Predictions of a model fitted to DFT for materials that may not exist (not first-principles results).

ML-DFT-r2SCAN predicts that Ca4Nb2O9 (space group P21/c) has an estimated Eg of 3.88 eV.